Surrogate-model predictions

1. YPt3(100) (Pm-3m) on top of NaBr(110) (Fm-3m): surrogate r²SCAN+rVV10 (remark: this method failed a lab check: work of separation) W_sep 0.72 J m⁻²
2. CdSiAs2(101) (I-42d) on top of MnO(100) (Fm-3m): surrogate r²SCAN+rVV10 W_sep 0.53 J m⁻²